Estimated by a model fitted to DFT

Compound  Space group  Case  Functional  Remark  Result
diamond cubic Si  Fd-3m  complex of aluminum replacing a silicon atom and gold replacing a silicon atom  ML-estimated HSE06  shallow levels aren't counted  (0/-1) level measured from the valence band maximum 0.61 eV
monoclinic HfO2  -  complex of Ta substituting for Hf and W substituting for Hf  ML-estimated HSE06  -  reaction energy gain for Ta_Hf(+1) + W_Hf(0) → Ta_Hf–W_Hf(+1) 0.06 eV